Machine-learning estimates, not calculations

## P-3m1 Ag2F(10-10) on P-421c Pd4S(110)
ML-r2SCAN+rVV10 results
W_sep: 2.01 J/m^2